Neural-network predictions for real and hypothetical materials (not simulated directly)

crystal	symmetry	system	method	remark	result
Hf5GeAs2	Fmmm, no. 69	(011)-oriented surface	ML-r²SCAN	-	surface formation energy 1.75 J/m²
CaBeO2	Cmcm	(130) surface	ML-r2SCAN+rVV10	-	E_vac − E_VBM 4.64 eV
Nb dissolved in Ni at 450 K	-	-	ML-r²SCAN	-	free energy change per solute atom on segregation from the bulk to grain boundaries -0.62 eV
RaWO4	I4_1/a, no. 88	point defect C_{O}	ML-HSE06	further charges may be stable	(+/0) thermodynamic transition level above the valence band edge 3.39 eV
langbeinite-type K2Ca2(SO4)3	P2_13, no. 198	-	ML-r²SCAN	-	B_0 39.1 GPa
junction between AlGaSb (Al fraction 0.0625) and In0.375Al0.625As0.5Sb0.5 on In0.125Al0.875Sb(001)	-	-	ML-HSE06 + SOC	this method failed a lab check	band offset CBM(In0.375Al0.625As0.5Sb0.5) − CBM(Al0.0625Ga0.9375Sb) 0.15 eV
P4/nmm CaHBr(001) on P63cm GdInO3(11-20)	-	-	ML-r2SCAN+rVV10 with HSE06 band edges	4f levels left out	band offset VBM(CaHBr) − VBM(GdInO3) -0.82 eV
CsSeI	I4_1/a, no. 88	(100)-oriented surface	ML-r²SCAN	-	E_vac − E_VBM 5.25 eV
a-Al2O3-B2O3-SiO2 (22.1 mol% B2O3 and 7.7 mol% SiO2, balance Al2O3)	-	-	ML-r2SCAN+rVV10	a learned potential made the glass	energy of formation from the elements -3.04 eV per atom
BaP10	Cmc2_1, no. 36	point defect O_{P}	ML-DD-RSH-CAM	further charges may be stable	(0/-) thermodynamic transition level above the valence band edge 1.19 eV
Zr5Cu4Zn	P4/mmm, no. 123	Zr–Cu antisite pair, charge: 0	ML-r²SCAN	-	total energy change on exchanging the positions of two nearby atoms 1.49 eV
Cu(001) on Mo-ended MoC(0001) (tungsten carbide structure)	-	-	ML-r2SCAN+rVV10	this method failed a lab check	ideal work of separation (W_sep) 4.02 J/m²
Zn2P4O12·8H2O	P-1, no. 2	temperature: 300	ML-r²SCAN	-	κ_L (avg., isotopically pure, 300 K, r2SCAN-BTE) 2.23 W/(m·K)
SrMoO4 (001)–Na (110) interface	-	-	ML-r2SCAN+rVV10 with HSE06 band edges	-	E_c − E_F at the interface 0.31 eV
Cs2MnP2O7	Pnma, no. 62	-	ML-r2SCAN+U	without LO-TO splitting	highest optical phonon frequency at Γ 1194 cm-1
monolayer Bi2Te3 on Pt(111)	-	-	ML-r2SCAN+rVV10	-	work of adhesion W_adh for rigid separation 1.65 J/m²